# A fitted model's guesses (not calculations)

At the ML-r2SCAN+U level, triclinic Fe3MnCe2Ca3Sb3O18 in P-1 shows a phonon free energy at 600 K of -59 meV atom⁻¹.

At the ML-DFT-r2SCAN level, Sc4CuAu2Ga in R-3m shows an energy of the lowest plasmon mode of 12.8 eV.

According to ML-DFT-r2SCAN, rhombohedral BaGeAsPdPt6 in R3 has an interband imaginary permittivity ε″ at 1 eV of 33.3.

According to ML-r2SCAN+rVV10, La8Sn3PS4 in R-3m has an absorptive part ε_2 of the complex permittivity for 633 nm light of 8.5.

According to ML-r2SCAN+rVV10, Mg2HgSiS4 in Pc has an atomic volume of 23.1 Å^3/atom.

At the ML-DFT-r2SCAN level, monoclinic ordered NiGeTe0.5Se1.5 in Cm shows an elastic stiffness C33 of 90 GPa.

At the ML-r2SCAN + SOC level, triclinic C12H13N3S in P-1 shows a spin-orbit-induced spin splitting in the conduction band of 0.0 meV.

At the ML-DFT-r2SCAN level, orthorhombic YCuMgCa in Cmc2_1 shows an average interband ε₂ between 800 and 2500 nm of 40.0.

At the ML-DFT-r2SCAN level, Zr3YAg in Fmmm shows a ρ × λ (worst axis) of 21.8 ×10⁻¹⁶ Ω m².

According to ML-r2SCAN+rVV10, tetragonal ScSi2BiTe6 in I4mm has an amorphous limit of the lattice thermal conductivity of 0.320 W/m-K.

According to ML-DFT-r2SCAN, monoclinic Bi9Ga7V6B2O34 in P2_1/c has a cohesive energy E_c of 5.06 eV atom⁻¹.

According to ML-DFT-r2SCAN, VFe6Cu in P4/mmm has an interband imaginary permittivity ε″ at 1 eV of 46.0.